Machine-learning estimates, not calculations

| Crystal | Theory | Remark | Ideal work of separation [J m-2] |
|---|---|---|---|
| P63/mmc MnAs(10-10) on a Fd-3m TiW(110) [bcc (110)] substrate | estimated r2SCAN+rVV10 | - | 2.97 |
| Rh(111) on W-ended W2B(001) (CuAl2 structure) | estimated r2SCAN+rVV10 | this method has passed no lab check, and failed one on pairs that react | 6.26 |
| I4/mcm TiSb2(101) on a Pm-3m TbMg(100) substrate | estimated r2SCAN+rVV10 | - | 2.56 |
| Pm-3m PrMg(111) on a Cmcm CaTi2O4(001) substrate | estimated r2SCAN+rVV10 | - | 1.81 |
| Immm Sr2PdO3(101) on a R-3m La2GeI2(0001) substrate | estimated r2SCAN+rVV10 | - | 0.45 |
| P63mc AlN(10-10) on a R-3m SrNiF6(10-10) substrate | estimated r2SCAN+rVV10 | - | 1.66 |
| P-3m1 SiTe2(01-11) on an I-42d AgAlTe2(110) substrate | estimated r2SCAN+rVV10 | this method failed a lab check: work of separation | 0.2 |
| Fm-3m ErSb(100) on a R-3m NaErS2(10-14) substrate | estimated r2SCAN+rVV10 | this method failed a lab check: work of separation | 0.57 |
| I4/mcm Nb5Si3(100) on an I4/mmm Ba4As2O(001) substrate | estimated r2SCAN+rVV10 | this method failed a lab check: work of separation | 1.66 |
| Pm-3m ScRh3(100) on a P6/mmm LaZn5(0001) substrate | estimated r2SCAN+rVV10 | - | 4.15 |
| I41/amd WB(001) on a Fm-3m CoSi2(110) substrate | estimated r2SCAN+rVV10 | - | 3.99 |
| Pm-3m FeCo(110) on R-3m BaSiF6(11-20) | estimated r2SCAN+rVV10 | this method failed a lab check: work of separation | 0.48 |
| Cmcm HfGe2(010) on a Pbcn W2C(010) substrate | estimated r2SCAN+rVV10 | - | 3.84 |
| Fm-3m Co2FeAl(110) on Pn-3m Ag2O(110) | estimated r2SCAN+rVV10 | this method failed a lab check: work of separation | 2.67 |
| P-6m2 WC(10-10) on a Fm-3m Ba2MgWO6(100) substrate | estimated r2SCAN+rVV10 | this method failed a lab check: work of separation | 1.29 |
| R-3m Y2C(0001) on a F-43m ZnTe(100) substrate | estimated r2SCAN+rVV10 | this method failed a lab check: work of separation | 1.87 |